## amorphous Si49Sr37Sc14 oxide
ML-r²SCAN results
remark: a learned potential made the glass
per-atom formation energy: -3.22 eV atom⁻¹